ML estimates (not first-principles results):

Formula, Space group, Theory, Cohesive energy [eV/atom]
Ca2ZnAgSi2, Pmm2, ML-r2SCAN+rVV10, 3.59
hexagonal Zr5Si2P2, #193, ML-DFT-r2SCAN, 6.12
hexagonal TiVGe4B12, #191, ML-DFT-r2SCAN, 5.65
monoclinic La3PIr4O10, #11, ML-r2SCAN+rVV10, 6.40
cubic CaNi4Pt, #216, ML-DFT-r2SCAN, 4.53
orthorhombic Li5PSe4F2, #38, ML-DFT-r2SCAN, 3.52
orthorhombic ScYPt10, #47, ML-DFT-r2SCAN, 6.13
Eu6NAu2, P42/mmc, ML-DFT-r2SCAN, 3.46
monoclinic HfTiZn9Sn, #8, ML-DFT-r2SCAN, 2.39
orthorhombic CsLaSiO4, #62, ML-DFT-r2SCAN, 6.09
orthorhombic Ti2TaZn3, #65, ML-DFT-r2SCAN, 3.79
tetragonal Sm5Bi4Te, #87, ML-r2SCAN+rVV10, 4.81
monoclinic SrCrTe4, #14, ML-DFT-r2SCAN, 3.18
monoclinic Hf4InAl, #12, ML-DFT-r2SCAN, 5.53
tetragonal Sr2Ti6OF16, #87, ML-DFT-r2SCAN, 5.61
Mg8Au2In, P4/m, ML-DFT-r2SCAN, 2.41
La8Ga4Si4Ge4Pt3, P21/m, ML-DFT-r2SCAN, 5.06
Rb4CuCd3Br12, Im-3m, ML-r2SCAN+rVV10, 2.75
CuPtTeO6, C2/c, ML-DFT-r2SCAN, 4.01
rhombohedral LaAu4InSc2, #166, ML-DFT-r2SCAN, 4.35
trigonal Cd3ZnGe5O14, #150, ML-DFT-r2SCAN, 4.46
orthorhombic Y2PtZn3, #69, ML-DFT-r2SCAN, 3.70
cubic Pt3La2P, #213, ML-DFT-r2SCAN, 6.02
MgAu3Ge2, C2/m, ML-DFT-r2SCAN, 3.39